Estimated by a model fitted to DFT

- cubic Y2O3 (space group Ia-3, no. 206), Pt interstitial migration, bixbyite, charge state +4: ML-DFT-r2SCAN migration barrier 1.98 eV
- C (space group Fd-3m), Zn migration by the interstitial mechanism, diamond-cubic, charge +2: surrogate DFT-r2SCAN migration barrier 1.3 eV
- cubic CaF2 (space group Fm-3m, no. 225), diffusion of the As_Ca-V_Ca complex, fluorite-type, charge state -1: ML-predicted DFT-HSE06 migration barrier 1.94 eV
- ZnO (space group P63mc), B migration by the interstitial mechanism, wurtzite, charge +1: ML-predicted DFT-r2SCAN migration barrier 1.09 eV
- tetragonal HfSiO4 (space group I41/amd, no. 141), Mn interstitial migration, zircon-type, charge state +3: surrogate DFT-HSE06 migration barrier 0.66 eV
- monoclinic InGaZnO4 (space group P2/m, no. 10), W interstitial migration, ordered crystalline, charge state +3: ML-predicted DFT-r2SCAN migration barrier 1.2 eV
- monoclinic ordered Hf0.5Zr0.5O2 (space group Pc, no. 7), Fe interstitial migration, ordered ferroelectric, charge state +2: ML-estimated DFT-HSE06 migration barrier 2.36 eV
- InP, diffusion of the Cl_P-V_P complex, charge state +3: ML-DFT-HSE06 migration barrier 2.29 eV
- AlAs, Sb interstitial migration, charge state 0: estimated DFT-r2SCAN migration barrier 1.04 eV
- BeO (space group P63mc), vanadium migration by the interstitial mechanism, wurtzite, charge 0: ML-estimated DFT-HSE06 migration barrier 1.53 eV
- Si, diffusion of the Ba_Si-V_Si complex, charge state 0: estimated DFT-r2SCAN migration barrier 2.68 eV
- cubic SiC (space group F-43m, no. 216), Co interstitial migration, 3C, charge state +1: ML-DFT-r2SCAN migration barrier 2.77 eV